Formula	Symmetry	System	Theory	Result
Lu2N	I41/amd	-	ML-r2SCAN, quasi-harmonic to first order	mean linear thermal expansion at 300 K by r2SCAN 7.3 10⁻⁶/K
Ba2RhSi	#160	-	ML-r2SCAN+rVV10	bulk modulus 20.7 GPa
Cs5S5Br	#31	-	ML-r²SCAN	shear modulus 5.6 GPa
MnTa2O6	Pbcn	Ta migration by the interstitial mechanism, charge: 2, path: the easiest	ML-r2SCAN+U on a learned potential's paths	migration barrier 2.07 eV